SrW–amorphous ZrO₂ interface by ML-r²SCAN (remark: a learned potential made the glass) => ideal work of separation with unrelaxed surfaces 2.78 J/m²
BiMo–amorphous Al₂O₃ interface, with 2 interfacial O atoms per nm² by ML-r²SCAN (remark: a learned potential made the glass) => ideal work of separation with unrelaxed surfaces 0.92 J/m²
Pt₃V–amorphous Al₂O₃ interface by ML-r²SCAN (remark: a learned potential made the glass) => ideal work of separation with unrelaxed surfaces 1.60 J/m²
largely disordered IrMg–amorphous Al₂O₃ interface by ML-r²SCAN (remark: a learned potential made the glass) => ideal work of separation with unrelaxed surfaces 3.47 J/m²
crystalline Cr₃Nb–amorphous HfSiO₄ interface by ML-r²SCAN (remark: a learned potential made the glass) => ideal work of separation with unrelaxed surfaces 2.35 J/m²
OsTa–amorphous HfSiO₄ interface by ML-r²SCAN (remark: a learned potential made the glass) => ideal work of separation with unrelaxed surfaces 2.22 J/m²
Ga₃Hf–amorphous HfO₂ interface by ML-r²SCAN (remark: a learned potential made the glass) => ideal work of separation with unrelaxed surfaces 1.20 J/m²
Zn₃Mo–amorphous Al₂O₃ interface by ML-r²SCAN (remark: a learned potential made the glass) => ideal work of separation with unrelaxed surfaces 0.86 J/m²
crystalline Ti₃TaC₄–amorphous ZrO₂ interface, with 7 interfacial O atoms per nm² by ML-r²SCAN (remark: a learned potential made the glass) => ideal work of separation with unrelaxed surfaces 3.17 J/m²
crystalline TiC–amorphous SiO₂ interface by ML-r²SCAN (remark: a learned potential made the glass) => ideal work of separation with unrelaxed surfaces 0.81 J/m²
Ir₃Y–amorphous HfO₂ interface by ML-r²SCAN (remark: a learned potential made the glass) => ideal work of separation with unrelaxed surfaces 3.04 J/m²
crystalline MoWC2 on amorphous ZrO2 by ML-r²SCAN (remark: a learned potential made the glass) => ideal work of separation with unrelaxed surfaces 1.54 J/m²